Learned estimates of DFT results for materials that may not exist (not first-principles results):

crystal & symmetry & system & functional & remark & result \\
\hline
intermetallic Y$_3$Ni$_6$Cu$_2$ & Im$\bar{3}$m, No. 229 & - & ML-r2SCAN meta-GGA & - & Drude plasma energy ħΩ_p 2.4 eV \\
a-Co–Y–Hf (61 at.% Co, 26 at.% Y and 13 at.% Hf) & - & - & ML-r2SCAN meta-GGA & a learned potential made the glass & formation energy 0.0 eV per atom \\
LaAlO$_3$(0001) (R$\bar{3}$c) contacted by Ru(10$\bar{1}$0) (P6$_3$/mmc) & - & - & ML-r2SCAN+rVV10 with HSE06 band edges & this method failed a lab check & electron injection barrier 1.6 eV \\
junction between NaSbO$_3$ and KTa$_x$Nb$_{1-x}$O$_3$ (x = 0.75) on a (001) SrTiO$_3$ substrate & - & - & an ML model of a dielectric-dependent hybrid with spin–orbit coupling & this method failed a lab check & band offset CBM(KTa$_{0.75}$Nb$_{0.25}$O$_3$) − CBM(NaSbO$_3$) 0.8 eV \\
melt-quenched amorphous GeSiBaO$_x$ (Ge:Si:Ba = 40:34:26) & - & - & ML-r2SCAN with HSE06's shift & a learned potential made the glass; this method failed a lab check & estimated E$_g$ (Tauc) 5.1 eV \\
thorium titanium nitride ThTi$_3$N & P$\bar{3}$m1, No. 164 & $\mathrm{V_{N}}^{×}$ center, N-rich & ML-r2SCAN meta-GGA & - & energy of formation 4.4 eV \\
magnesium diselenite & Pbcn, No. 60 & $\mathrm{F_{O}}$ center & ML-DD-RSH-CAM & further charges may be stable & transition level ε(+1/0) measured from the VBM 3.1 eV \\
SnV2O6 & P-31m & - & ML-r2SCAN meta-GGA & - & enthalpy of formation -2.3 eV per atom \\
NbPbO$_3$F & P2$_1$/c, No. 14 & (100) surface & ML-r2SCAN meta-GGA & - & ionisation energy 6.6 eV \\
Pbcn Mo2C(101) on P21/c Pb2O3(100) & - & - & ML-r2SCAN+rVV10 & this method failed a lab check & ideal work of separation (W$_{sep}$) 3.2 J m-2 \\
melt-quenched amorphous gallium aluminum yttrium oxide (Al/(Ga+Al+Y) = 0.22, Y/(Ga+Al+Y) = 0.08) & - & - & ML-r2SCAN meta-GGA & a learned potential made the glass & estimated gap with tail states 3.4 eV \\
Au & P63/mmc & (0001) surface & ML-RPBE & - & E$_{ads}$(H) from RPBE 0.3 eV \\
C$_{13}$H$_{15}$NO$_5$S & P$\bar{1}$, No. 2 & - & ML-r2SCAN+rVV10 & - & hole effective mass 10 m_e \\
Fm-3m Ag(100) on P21/c Bi2O3(10-1) & - & - & ML-r2SCAN+rVV10 with HSE06 band edges & this method failed a lab check & electron injection barrier 1.1 eV \\
P-31m Li2ZrF6(10-10) on P-3m1 Mg3Nb6O11(01-12) & - & - & ML-r2SCAN+rVV10 with HSE06 band edges & - & band offset VBM(Li$_2$ZrF$_6$) − VBM(Mg$_3$Nb$_6$O$_{11}$) -7.0 eV \\
Pb(111)/LiYF$_4$(112) (scheelite type) interface & - & - & ML-r2SCAN+rVV10 & this method failed a lab check & separation work 0.3 J m-2 \\
Gd2Al3Cu3Te3Se3S3 & Cc & - & ML-r2SCAN+rVV10 & without LO-TO splitting & highest-frequency Γ mode without LO–TO splitting 443 1/cm \\
melt-quenched amorphous As–Sb–Se (58 at.% As, 15 at.% Sb and 27 at.% Se) & - & - & ML-HSE06 hybrid DFT & a learned potential made the glass & estimated band gap excluding tail states 1.6 eV \\
barium copper oxide Ba$_3$Cu$_2$O$_5$ & Immm, No. 71 & - & ML-HSE06 hybrid DFT & - & electronic contribution to the dielectric constant 4.9 \\
face-centered cubic zinc & - & isolated Ge solute atom & ML-r2SCAN meta-GGA & - & ΔH$_{sol}$ (elemental solute reference) 0.7 eV \\
Ba2Pd6CuP & R-3m & neutral Ba vacancy, Ba-rich & ML-r2SCAN meta-GGA & - & energy of formation 3.8 eV \\
silver cadmium indium sulfide AgCdInS$_3$ & Cm, No. 8 & $\mathrm{Mg_{In}}$ center & an ML model of the study of a defect (r2SCAN, against HSE06's band edges) & further charges may be stable & energy of formation of the defect with the Fermi energy at the gap centre, in the growth limit that favours it 0.4 eV \\
V on ZnO(10-10) & - & - & ML-r2SCAN with HSE06 band edges & this method failed a lab check & electron injection barrier -0.2 eV \\
GaCr$_2$TiTaSe$_8$ & Pna2$_1$, No. 33 & - & ML-r2SCAN meta-GGA & - & shear modulus G 31 GPa \\
In(001)–monolayer SnS$_2$ interface & - & - & ML-r2SCAN+rVV10 with HSE06 band edges & this method failed a lab check & electron injection barrier 0.2 eV \\
Pb(111) on Y2Si2O7(111) (thortveitite structure) & - & - & ML-r2SCAN+rVV10 & this method failed a lab check & separation work 0.4 J m-2 \\
thorium iridium boride Th$_2$Ir$_6$B & Fm$\bar{3}$m, No. 225 & (100) surface & ML-r2SCAN meta-GGA & - & vacuum work function 3.9 eV \\
magnesium molybdenum phosphide MgMo$_3$P$_2$ & Pnma, No. 62 & (100) surface & ML-r2SCAN meta-GGA & - & vacuum work function 4.2 eV \\
copper silicide CuSi$_2$ & Fm$\bar{3}$m, No. 225 & - & ML-r2SCAN meta-GGA & - & enthalpy of formation 0.2 eV per atom \\
YGa3N4 & P63mc & temperature: 300 & ML-r2SCAN meta-GGA & - & κ$_L$ (avg., isotopically pure, 300 K, r2SCAN-BTE) 28 W/(m·K) \\
magnesium germanide & Fm$\bar{3}$m, No. 225 & $\mathrm{Pd_{Ge}}$ center, in the growth that favours it most & ML-r2SCAN with HSE06 band edges & further charges may be stable & formation energy with the Fermi level at midgap 1.6 eV \\
Si$_4$B$_{30}$As$_4$P & P$\bar{1}$, No. 2 & (1$\bar{1}$1) surface & ML-r2SCAN+rVV10 & - & ionisation energy 5.3 eV \\